Machine-learning estimates, not calculations

## orthorhombic P(010)/cubic BaS(100) interface
ML-predicted r²SCAN+rVV10 results
ideal work of separation (W_sep): 0.5 J/m^2

## α-Ta(110)/orthorhombic Ca3GeO(121) interface
ML-predicted r²SCAN+rVV10 results
remark: this method failed a lab check: work of separation
ideal work of separation (W_sep): 1.19 J/m^2

## R-3c CaCO3(10-14) on Pbca HfO2(010)
ML-predicted r²SCAN+rVV10 results
ideal work of separation (W_sep): 1.44 J/m^2

## L10 MnPt(110)/cubic Yb(111) interface
ML-predicted r²SCAN+rVV10 results
ideal work of separation (W_sep): 2.81 J/m^2

## Td-TaIrTe4(001)/fluorite-type NiSi2(111) interface
ML-predicted r²SCAN+rVV10 results
ideal work of separation (W_sep): 0.57 J/m^2

## Pm-3n V3Sn(110) on Cmcm InI(010)
ML-predicted r²SCAN+rVV10 results
remark: this method failed a lab check: work of separation
ideal work of separation (W_sep): 1.89 J/m^2

## cubic TaC(100)/cubic CdTe(111)B interface
ML-predicted r²SCAN+rVV10 results
remark: this method failed a lab check: work of separation
ideal work of separation (W_sep): 0.71 J/m^2

## cubic ScSb(100)/tetragonal CuAl2(110) interface
ML-predicted r²SCAN+rVV10 results
ideal work of separation (W_sep): 1.31 J/m^2

## Im-3m Nb(100) on Fm-3m PtIn2(111)
ML-predicted r²SCAN+rVV10 results
ideal work of separation (W_sep): 2.55 J/m^2

## hcp Tl(10-11)/hexagonal CaAgAs(0001) interface
ML-predicted r²SCAN+rVV10 results
remark: this method failed a lab check: work of separation
ideal work of separation (W_sep): 0.78 J/m^2

## fcc Au(100)/TiSi2(111) [Fddd] interface
ML-predicted r²SCAN+rVV10 results
ideal work of separation (W_sep): 2.39 J/m^2

## cubic ZrRh3(110)/bcc K(100) interface
ML-predicted r²SCAN+rVV10 results
ideal work of separation (W_sep): 1.36 J/m^2

## β-NaN3(01-12)/orthorhombic GeS(100) interface
ML-predicted r²SCAN+rVV10 results
ideal work of separation (W_sep): 0.26 J/m^2

## P42/mnm RuO2(101) on Fm-3m Pb(111)
ML-predicted r²SCAN+rVV10 results
ideal work of separation (W_sep): 1.13 J/m^2

## tetragonal BaNb4O6(001)/tetragonal Nb3B2(100) interface
ML-predicted r²SCAN+rVV10 results
ideal work of separation (W_sep): 2.3 J/m^2

## tetragonal BaMoO4(001)/cubic SrO(100) interface
ML-predicted r²SCAN+rVV10 results
ideal work of separation (W_sep): 0.49 J/m^2